We used a machine-learned model to estimate what the named method would give for every value below; these are not calculations or measurements. Some random noise has been added.

The defect-pair binding energy (all species neutral, positive for attraction) that estimated HSE06 assigns to a vacancy left by a missing As atom and an extra Na atom between lattice sites in adjacent positions in the InGaAs2 (P-4m2) lattice is about 1.01 eV.
Turning to a pair of adjacent defects in monolayer MoSe2 comprising one C atom in place of a host Se atom and a single S atom replacing Se, the estimated HSE06 pairing energy (isolated neutral defects minus neutral pair, positive if bound) amounts to 0.1 eV.
The estimated HSE06 prediction for the defect binding energy (pair and separate parts all uncharged, positive means bound) of the first-neighbour pair formed by the Sn-on-Zr substitution and one N atom in place of a host O atom in ZrSiO4 is 0.4 eV.
For a defect pair in diamond with the Ba-on-C substitution next to Cr on a host lattice site, estimated HSE06 gives the pair binding strength (energy by which the neutral pair lies below its separate neutral constituents) as 3.52 eV.
Q: What is the estimated HSE06 neutral-state binding energy for monolayer MoSe2 containing one Ti atom adsorbed on the sheet and an extra O atom on the monolayer as nearest neighbours? A: 4.4 eV.
Property: defect binding energy (pair and separate parts all uncharged, positive means bound); system: a vacancy on the N sublattice next to the Cl_N substitutional defect in bulk hexagonal BN; estimated HSE06 value: 5.00 eV.
Modelling a complex of one C atom in place of a host Sb atom and N occupying one Sb site at nearest-neighbour separation in GaSb with estimated HSE06, one finds that the association energy (energy released on pairing, with all species neutral) is 0.1 eV.
The pair binding energy (energy of the isolated neutral defects minus that of the neutral pair) that estimated HSE06 assigns to 3C-SiC with one Cr atom in place of a host Si atom sitting right next to an empty C lattice site is 2.8 eV.
